Predictions of a model fitted to DFT for real and hypothetical materials.

formula  space group  functional  remark  result
NbS on ZnTe(001)  -  ML-r²SCAN  -  areal energy density of the interface 0.08 J/m^2
junction between β-AlInₓGa₁₋ₓO₃ (x = 0.25) and β-(AlₓIn₁₋ₓ)₂O₃ (x = 0.75), coherently strained to (001)-oriented β-Ga₂O₃  -  an ML model of a dielectric-dependent hybrid + SOC  this method failed a lab check  conduction-band offset (β-Al₁.₅In₀.₅O₃ minus β-AlIn₀.₂₅Ga₀.₇₅O₃) 0.27 eV
Ba1 In3 Ir1(013) surface  Pnma  ML-r²SCAN  -  E_vac − E_F 3.38 eV
neodymium aluminum garnet (Nd₃Al₅O₁₂)  -  ML-r²SCAN  -  electron band mass 0.95 m_e